Estimated by a model fitted to DFT

Crystal	Space group	Case	Theory	Result
zinc-blende SiGe	F-43m	B on Ge's site next to interstitial N, an ordered alloy	estimated HSE06	binding energy E_b (> 0 is attractive) for E_F at midgap 0.66 eV
bixbyite In2O3	Ia-3	S on O's site next to a vacancy of O	estimated HSE06	binding energy E_b (> 0 is attractive) for (S_O–V_O)•••• from S_O•• + V_O•• -0.64 eV
β-Ga₂O₃	-	As-Ge pair (As_Ga–Ge_Ga)	ML-estimated HSE06	binding energy E_b (> 0 is attractive) for neutral pair from neutral constituents 0.04 eV
4H-SiC	-	Cr-Mn pair (Cr_C–Mn_Si)	ML-HSE06	binding energy E_b (> 0 is attractive) for (Cr_C–Mn_Si)× from Cr_C• + Mn_Si′ 1.54 eV
monoclinic HfO2	P21/c	interstitial C next to interstitial H	ML-HSE06	binding energy E_b (> 0 is attractive) for E_F at the CBM -0.02 eV
rutile SnO₂	P4₂/mnm	In-La pair (In_Sn–La_Sn)	ML-HSE06	binding energy E_b (> 0 is attractive) for neutral pair from neutral constituents 0.77 eV
hafnon (HfSiO₄)	-	Zr-Cl pair (Zr_Si–Clᵢ)	ML-HSE06	binding energy E_b (> 0 is attractive) for (Zr_Si–Clᵢ)• from Zr_Si× + Clᵢ• 0.64 eV
diamond cubic Si	Fd-3m	interstitial K next to interstitial N	ML-estimated HSE06	binding energy E_b (> 0 is attractive) for (Kᵢ–Nᵢ)× from Kᵢ• + Nᵢ′ 1.21 eV
zinc-blende GaP	F4̄3m	Ba-S pair (Ba_Ga–S_P)	estimated HSE06	binding energy E_b (> 0 is attractive) for (Ba_Ga–S_P)• from Ba_Ga× + S_P• 0.49 eV
InGaZnO₄	P2/m	Hf-S pair (Hf_In–S_O), an ordered alloy	ML-HSE06	binding energy E_b (> 0 is attractive) for (Hf_In–S_O)• from Hf_In• + S_O× -0.15 eV
wurtzite AlN	-	Nb-Si pair (Nb_Al–Si_Al)	ML-predicted HSE06	binding energy E_b (> 0 is attractive) for (Nb_Al–Si_Al)•• from Nb_Al• + Si_Al• -0.39 eV
alpha-Al₂O₃	R3̄c	P-Cu pair (P_Al–Cuᵢ)	ML-predicted HSE06	binding energy E_b (> 0 is attractive) for E_F at the CBM 1.86 eV